These calculated values have been blurred a little, so none is exact

Q: What does approximate HSE06 give for Re on Mo's site next to Se on S's site in 2H-MoS2?
A: The thermodynamic charge transition level (+1/0) from the valence band is 1.2 eV.